compound  space group  theory  effective mass of electrons [m0]
H19C5N17  P21/m  ML-r2SCAN+rVV10  5.5
CsLiCd3O4  Cm  ML-r²SCAN  0.28